ML-r2SCAN+rVV10 with HSE06 band edges predicts that Ba2ZnN2 (110) [I4/mmm] on a Lu2O3 (100) [Ia-3] substrate has a valence offset (film less substrate) of 2.66 eV.

ML-r2SCAN predicts that Ni3CdY2 in Cm has a predicted band gap of 0.00 eV.

ML-r2SCAN gives the (100) WSi15F64 surface in P-43m a surface energy of 0.12 J/m².

ML-r2SCAN with HSE06's shift gives Ag-In-Ge amorphous alloy (26 at.% In and 20 at.% Ge, balance Ag) (remark: a learned potential made the glass; this method failed a lab check) a predicted Tauc gap of 1.35 eV.